Estimates for ideal, clean interfaces

compound & functional & remark & result \\
\hline
interface between Ag(001) and Nb$_{2}$C(0001) (anti-CdI2 type) & ML-r2SCAN+rVV10 & this method has passed no lab check, and failed one on pairs that react & work of separation (WoS) 3.17 J/m^2 \\
β-MoTe$_{2}$(001)/LaSe(100) interface & ML-r2SCAN+rVV10 & - & work of interfacial separation 1.11 J/m^2 \\
Pm-3m TiIr3(100) on Pna21 CdP2(100) & ML-r2SCAN+rVV10 & this method failed a lab check: work of separation & work of interfacial separation 2.86 J/m^2 \\
Ta$_{2}$Si(211)/BP(100) interface & ML-r2SCAN+rVV10 & this method failed a lab check: work of separation & work of interfacial separation 3.84 J/m^2 \\
CoGa(110)/Ir(100) interface & ML-r2SCAN+rVV10 & - & work of interfacial separation 4.76 J/m^2 \\
R-3c AlF3(01-12) on Pca21 HfO2(110) & ML-r2SCAN+rVV10 & - & work of interfacial separation 1.15 J/m^2 \\
MoN(11$\bar{2}$0)/V$_{2}$GaC(0001) interface & ML-r2SCAN+rVV10 & - & work of interfacial separation 5.09 J/m^2 \\
Hf$_{5}$Ge$_{3}$(10$\bar{1}$0)/Si(110) interface & ML-r2SCAN+rVV10 & this method failed a lab check: work of separation & work of interfacial separation 3.58 J/m^2 \\
HfIr$_{3}$(100)/CaF$_{2}$(111) interface & ML-r2SCAN+rVV10 & this method failed a lab check: work of separation & work of interfacial separation 0.84 J/m^2 \\
SrTl(100)/MoN(10$\bar{1}$0) interface & ML-r2SCAN+rVV10 & - & work of interfacial separation 2.04 J/m^2 \\
LaTe(100)/Nb$_{2}$AlC(10$\bar{1}$0) interface & ML-r2SCAN+rVV10 & - & work of interfacial separation 1.48 J/m^2 \\
interface between Nb(110) and LiNbO$_{3}$(11$\bar{2}$0) (lithium niobate type) & ML-r2SCAN+rVV10 & this method failed a lab check: a work of adhesion's change between two substrates & work of separation (WoS) 2.47 J/m^2 \\